Machine-learning estimates, not calculations

According to ML-predicted r2SCAN+rVV10, P4/mmm Ba2Nb5O9(001) on F-43m GaP(110) (remark: this method failed a lab check: work of separation) has a W_sep of 0.92 J/m².